Neural-network predictions for real and hypothetical materials (not calculations).

Task: estimate the ML-r2SCAN result for ThPH in P6$_{3}$/mmc, no. 194.
Answer: predicted band gap 1.0 eV

Task: estimate the ML-r2SCAN result for Ag$_{2}$AuAl in F$\bar{4}$3m, no. 216.
Answer: predicted band gap 0.0 eV